Q: What does ML-r2SCAN+rVV10 with HSE06 band edges give for F-43m CuI (100) with a Fdd2 Sr3P4 (100) overlayer?
A: The valence-band offset (film minus the substrate) is 0.2 eV.

Q: What does ML-r2SCAN+rVV10 give for Sr2Ni3Sb4 (P-4m2)?
A: The E_f is -0.6 eV atom⁻¹.

Task: estimate the ML-DFT-r2SCAN result for Cs4Sc3InSi8O24 (P2, #3).
Answer: lattice contribution to the thermal conductivity at 300 K (directional average, single isotope per element, r2SCAN + BTE) 2.7 W/mK

Q: What does an ML model of the study of adsorption in HSE06 (starting from r2SCAN's structures) give for the (001) surface of Ti-Ta-Sn compound Ti5TaSn2 (I4/mmm, #139)?
A: The sulfur adsorption energy calculated with the HSE06 hybrid functional is -3.8 eV.